Machine-learning estimates, not calculations

Formula, Theory, Remark, Work of separation [J m⁻²]
ZnGa₂O₄(111) [Fd3̄m] with an Ag(110) [Fm3̄m] overlayer, surrogate r²SCAN+rVV10, this method failed a lab check: work of separation, 1.75
YSi(001) [Cmcm] with a SrAg₅(112̄1) [P6/mmm] overlayer, surrogate r²SCAN+rVV10, -, 1.75
AlGaN₂(010) [Pmc2₁] [wurtzite (10-10)] with a Ta₂N(0001) [P3̄1m] overlayer, surrogate r²SCAN+rVV10, this method failed a lab check: work of separation, 4.22
CaSnO₃(001) [Pnma] with a HfIr₃(110) [Pm3̄m] overlayer, surrogate r²SCAN+rVV10, this method failed a lab check: work of separation, 2.86
Pm-3m BaNbO3(100) on P-3m1 Ta2C(0001), surrogate r²SCAN+rVV10, -, 2.67
Ba₃V₂O₈(0001) [R3̄m] with a FeAs₂(010) [Pnnm] overlayer, surrogate r²SCAN+rVV10, -, 0.37
P4/mmm MnPt(110) on R3c LiNbO3(11-20), surrogate r²SCAN+rVV10, this method failed a lab check: work of separation, 1.51
Ta(110) on Ta2C(01−11) (anti-CdI2 structure), surrogate r²SCAN+rVV10, "this method has passed no lab check, and failed one on pairs that react", 4.5